Estimates for ideal, clean interfaces

film of RbTmS2(10-11) [R-3m] on Li2AgSb(110) [F-43m] / ML-estimated r²SCAN+rVV10 / interfacial work of separation 0.7 J/m^2
film of Zr5Ge3(10-10) [P6_3/mcm] on Pd(100) [Fm-3m] / ML-estimated r²SCAN+rVV10 / interfacial work of separation 5 J/m^2